Estimated by a model fitted to DFT

At the ML-HSE06 level, a vacancy of Hf next to interstitial O in monoclinic HfO2 [P21/c] shows a binding energy (positive if they attract) (between neutral defects) of 1.94 eV.